| formula | space group | case | method | phononic part of the thermal conductivity [W/(m·K)] |
|---|---|---|---|---|
| RbGdTe2 | R-3m | at 300 K | ML-r2SCAN+rVV10 | 2.67 |
| SrCu₂F₆ | P3̄1m, No. 162 | 300 K | ML-r2SCAN+U | 2.66 |
| CuAuGa₂O₄ | P6̄m2, No. 187 | 300 K | ML-r2SCAN | 19.9 |
| AgGaSSe | I2₁2₁2₁, No. 24 | 300 K | ML-r2SCAN+rVV10 | 0.59 |
| Sr₁₂Hf₃CO₂₀ | I4/mcm, No. 140 | 300 K | ML-r2SCAN | 1.46 |
| SrSc2ZnS5 | I4/mcm | at 300 K | ML-r2SCAN | 1.57 |
| Sr₄As₂O | I4̄2d, No. 122 | 300 K | ML-r2SCAN | 1.21 |
| Ba4FeNbO8 | Cmmm | at 300 K | ML-r2SCAN+U | 4.2 |
| Rb₂ThTe₃ | C2/m, No. 12 | 300 K | ML-r2SCAN+rVV10 | 1.08 |
| MgZnPF | P4/nmm, No. 129 | 300 K | ML-r2SCAN | 3.8 |
| NiI₂ | R3̄m, No. 166 | 300 K | ML-r2SCAN+rVV10 | 4.5 |
| ScPd(HfO₃)₂ | C2/c, No. 15 | 300 K | ML-r2SCAN | 5.6 |